# Learned estimates of DFT results for possibly hypothetical materials (not simulated directly)

[ML-r2SCAN+rVV10 with HSE06 band edges] CaSnF6(01-12) (R-3) deposited on TiS2(0001) (P-3m1): valence offset (film less substrate) = -5.23 eV
[ML-r2SCAN] amorphous SiO2/HfO2 with an oxide layer of 50% Ca and 50% P (remark: a learned potential made the glass; this method failed a lab check; the HfO2 is largely crystalline): threshold shift = -0.561 V
[ML-r2SCAN+rVV10] Te-Ge-Se glass (10 at.% Ge and 3 at.% Se, balance Te) (remark: a learned potential made the glass): formation energy = 0.10 eV/atom
[ML-r2SCAN+rVV10] C6H8N2O4S (#11): mean electron effective mass = 4.8 m_e
[ML-r2SCAN] Ag, dilute solid solution of ruthenium: heat of solution from its element = 2.03 eV
[ML-r2SCAN+rVV10 with HSE06 band edges] AlGaN2(010) (Pmc2_1) [wurtzite (10-10)] deposited on Sr2TiO4(001) (I4/mmm): valence offset (film less substrate) = 1.31 eV
[ML-r2SCAN+rVV10] amorphous Si64Sr15B11Nb10 oxide (remark: a learned potential made the glass): Young's modulus = 56 GPa
[ML-r2SCAN+rVV10] Os(0001) on BaWO4(001) (scheelite structure) (remark: this method failed a lab check): work of separation = 0.86 J/m²